Estimated by a model fitted to DFT

Crystal & Method & Remark & Result \\
\hline
P63/mmc Mg(10-11) on Fm-3m Au(110) & ML-estimated r²SCAN+rVV10 & - & work per unit area to separate the interface into two free surfaces 2.79 J/m^2 \\
Mn2Au(001) [I4/mmm] on a Nb3Au(100) [Pm-3n] substrate & ML-estimated r²SCAN+rVV10 & - & work per unit area to separate the interface into two free surfaces 3.68 J/m^2 \\
Ir2Si(010) [Pnma] on a Pd3S(001) [Cmcm] substrate & ML-estimated r²SCAN+rVV10 & - & work per unit area to separate the interface into two free surfaces 3.11 J/m^2 \\
potassium tantalate (110) (cubic perovskite structure) with a ruthenium(0001) overlayer & ML-estimated r²SCAN+rVV10 & this method failed a lab check: a work of adhesion's change between two substrates & reversible work per unit area to separate the interface into two free surfaces 1.12 J/m^2 \\
P21 Te2O5(100) on P4/nmm LaCuOSe(101) & ML-estimated r²SCAN+rVV10 & - & work per unit area to separate the interface into two free surfaces 1.21 J/m^2 \\
zirconium carbide (110) (rock salt structure) with a rhodium(001) overlayer & ML-estimated r²SCAN+rVV10 & this method has passed no lab check, and failed one on pairs that react & reversible work per unit area to separate the interface into two free surfaces 5.16 J/m^2 \\
platinum manganese (001) [P4/mmm] on a tungsten diboride (0001) [P63/mmc] substrate & ML-estimated r²SCAN+rVV10 & - & work per unit area to separate the interface into two free surfaces 4.66 J/m^2 \\
chromia(10-11) [R-3c] on a Ca3PN(100) [Pm-3m] substrate & ML-estimated r²SCAN+rVV10 & - & work per unit area to separate the interface into two free surfaces 2.28 J/m^2 \\
Fm-3m NaH(100) on I41/a SrWO4(001) & ML-estimated r²SCAN+rVV10 & - & work per unit area to separate the interface into two free surfaces 0.38 J/m^2 \\
titanium trialuminide (101) [I4/mmm] on a vanadium(110) [Im-3m] substrate & ML-estimated r²SCAN+rVV10 & - & work per unit area to separate the interface into two free surfaces 3.83 J/m^2 \\
alumina(01-12) [R-3c] on a magnesium dititanate (001) [Cmcm] substrate & ML-estimated r²SCAN+rVV10 & - & work per unit area to separate the interface into two free surfaces 1.85 J/m^2 \\
LuIr2(100) [Fd-3m] on a KPrO2(10-14) [R-3m] substrate & ML-estimated r²SCAN+rVV10 & this method failed a lab check: work of separation & work per unit area to separate the interface into two free surfaces 1.35 J/m^2 \\
sodium iodide (100) [Fm-3m] on a magnesium chloride (0001) [P-3m1] substrate & ML-estimated r²SCAN+rVV10 & - & work per unit area to separate the interface into two free surfaces 0.17 J/m^2 \\
HfRu(110) [Pm-3m] on a barium magnesium tungstate (110) [Fm-3m] substrate & ML-estimated r²SCAN+rVV10 & this method failed a lab check: work of separation & work per unit area to separate the interface into two free surfaces 2.01 J/m^2 \\
KGa3(112) [I-4m2] on a NaRhO2(10-14) [R-3m] substrate & ML-estimated r²SCAN+rVV10 & - & work per unit area to separate the interface into two free surfaces 1.43 J/m^2 \\
FeNi3(110) [Pm-3m] on a gallium phosphate (10-10) [P3121] substrate & ML-estimated r²SCAN+rVV10 & this method failed a lab check: work of separation & work per unit area to separate the interface into two free surfaces 1.23 J/m^2 \\